Machine-learning estimates, not calculations

FeNi (001) on a ZrPtGe (101) substrate
functional: ML-estimated r²SCAN+rVV10
work of separation: 3.64 J/m²

Pd (111) on a WB (001) substrate
functional: ML-estimated r²SCAN+rVV10
work of separation: 4.33 J/m²

NbGa₃ (001) on a Cu₃Au (100) substrate
functional: ML-estimated r²SCAN+rVV10
work of separation: 4.05 J/m²

CrB (021) on a TaB (010) substrate
functional: ML-estimated r²SCAN+rVV10
work of separation: 6.18 J/m²

Ti₂AlN (0001) on a Ca₂Pt₃O₈ (0001) substrate
functional: ML-estimated r²SCAN+rVV10
remark: this method failed a lab check: work of separation
work of separation: 6.42 J/m²

AgScO₂ (0001) on a SrCu₂O₂ (100) substrate
functional: ML-estimated r²SCAN+rVV10
work of separation: 1.65 J/m²

P21/m Ta2Se3(10-1) on P21/m Nb2Se3(10-1)
functional: ML-estimated r²SCAN+rVV10
work of separation: 0.69 J/m²

Pm-3m TmIn3(111) on R-3m B13C2(0001)
functional: ML-estimated r²SCAN+rVV10
work of separation: 2.7 J/m²

MgS (100) on an Y₂Si₂O₇ (110) substrate
functional: ML-estimated r²SCAN+rVV10
work of separation: 0.79 J/m²

hexagonal C (0001) on a BaMoO₃ (111) substrate
functional: ML-estimated r²SCAN+rVV10
work of separation: 1.43 J/m²

V₂AlC (0001) on a SrMg (100) substrate
functional: ML-estimated r²SCAN+rVV10
work of separation: 2.43 J/m²

Ni₃Sn₄ (001) on a KGa₃ (112) substrate
functional: ML-estimated r²SCAN+rVV10
remark: this method failed a lab check: work of separation
work of separation: 1.47 J/m²

Fd-3m HfW2(110) on Pnma HfSi(110)
functional: ML-estimated r²SCAN+rVV10
work of separation: 4.87 J/m²

Co₂Si (100) on a TiSe₂ (0001) substrate
functional: ML-estimated r²SCAN+rVV10
work of separation: 1.8 J/m²

ZrRh₃ (100) on a Pt₂Si (112) substrate
functional: ML-estimated r²SCAN+rVV10
work of separation: 4.06 J/m²

hexagonal La (0001) on a Co₂AlSi₂ (0001) substrate
functional: ML-estimated r²SCAN+rVV10
work of separation: 3.62 J/m²

PaIr₃ (100) on a Na (110) substrate
functional: ML-estimated r²SCAN+rVV10
work of separation: 1.89 J/m²

YB₆ (111) on a NaBiO₃ (0001) substrate
functional: ML-estimated r²SCAN+rVV10
remark: this method failed a lab check: work of separation
work of separation: 2.99 J/m²

Fe (110) on a TaP (101) substrate
functional: ML-estimated r²SCAN+rVV10
work of separation: 4.11 J/m²

I4/mcm Ni2B(110) on Pm-3m CsPbF3(100)
functional: ML-estimated r²SCAN+rVV10
remark: this method failed a lab check: work of separation
work of separation: 1.08 J/m²

Ccce AuSn4(010) on P4/mmm SrNb4O6(001)
functional: ML-estimated r²SCAN+rVV10
work of separation: 0.97 J/m²

I4/m Nb5Te4(110) on P4/nmm ZrSiS(001)
functional: ML-estimated r²SCAN+rVV10
work of separation: 0.47 J/m²

V₂O₅ (001) on a RbDyO₂ (0001) substrate
functional: ML-estimated r²SCAN+rVV10
work of separation: 0.84 J/m²

P63/mmc PdTe(0001) on P6222 TaGe2(10-11)
functional: ML-estimated r²SCAN+rVV10
work of separation: 2.36 J/m²